Crystal  Space group  Method  Interband contribution to ε2 at 2 eV
Sr₃Pt₇Au₂  R3̄m  ML-DFT (r2SCAN)  23.1